Estimates, from a fitted model

# ML-estimated band gap energy [eV]; ML-estimated hardness [GPa]; ML-estimated total thermal conductivity [W/(cm K)]; ML-estimated bulk modulus B [GPa]
MnZn7Si2N8 is 2.81 10.3 0.072 180
CsHf$_{0.91}$Mo$_{1.09}$O$_{6}$ is 3.40 4.45 0.0179 46
Li$_{0.27}$Cu$_{1.73}$SnS$_{3}$ is 1.04 2.57 0.0175 62
Na$_{3}$Nb$_{2}$FeS$_{11}$ (Cc) is 1.54 1.95 0.0137 27
Zn(BrO$_{3}$)$_{2}$ is 4.87 2.47 0.0167 21
Ti$_{2}$V$_{2}$O$_{9}$ (Cc) is 2.40 5.9 0.0344 68
Rb$_{2}$CdI$_{4}$ is 3.58 0.378 0.00467 10
GaSb0.33N0.67 is 0.92 7.8 0.104 120
Zn$_{2}$PBr is 2.73 2.50 0.0307 45
BaCrP$_{2}$Se$_{7}$ is 1.37 2.04 0.0098 28
MnSbSe$_{2}$ is 0.98 1.40 0.0176 32
AgAlSnS$_{4}$ is 2.32 2.90 0.0082 37
Y(CuS)$_{3}$ is 1.67 2.73 0.0133 78
Al$_{0.07}$In$_{0.93}$As is 0.57 3.84 0.092 60
NdTlS$_{2}$ is 2.06 1.63 0.0123 44
InP$_{0.99}$As$_{0.01}$ is 1.36 4.81 0.370 69
Ge$_{0.99}$Si$_{0.01}$O$_{2}$ is 4.81 11.5 0.299 100
KYSe$_{2}$ is 3.27 1.65 0.0320 40
CdNd$_{1.6}$Bi$_{0.4}$Se$_{4}$ is 1.50 2.43 0.0067 60
Li1.51Zn0.5Ge0.49Ga0.5N3 (Cmc21) is 3.21 7.9 0.0497 110
Ba$_{2}$As$_{1.4}$Sb$_{0.6}$S$_{5}$ is 1.92 1.21 0.0070 30
Mo$_{5}$As$_{4}$H$_{22}$O$_{26}$ is 3.40 1.97 0.0174 31
Sr$_{3}$Sb$_{0.265}$Bi$_{0.795}$N$_{0.97}$O$_{0.05}$ is 0.89 3.08 0.0133 50
Sr$_{2}$ZrTeO$_{6}$ is 3.52 6.1 0.0165 110
NbCu$_{3}$Se$_{1.55}$S$_{2.45}$ is 2.28 3.44 0.0284 43
Al$_{0.03}$Cd$_{0.9}$Sb$_{0.1}$Te$_{0.97}$ is 1.28 1.07 0.0123 38
EuBi4S7 is 0.85 1.33 0.0078 45
RuAlO4 (I41md) is 0.55 13.3 0.101 210
AgTl$_{2}$SbSe$_{4}$ is 0.95 0.82 0.00349 26
Cs3Sb1.13Bi0.87Br9 (P-3m1) is 2.41 0.56 0.00246 14
La$_{5}$Cu$_{6.33}$Se$_{6.9}$S$_{0.1}$O$_{4}$ is 2.02 2.97 0.0147 75
Mn$_{1.76}$Ni$_{0.24}$P$_{2}$S$_{6}$ is 2.51 2.26 0.0472 32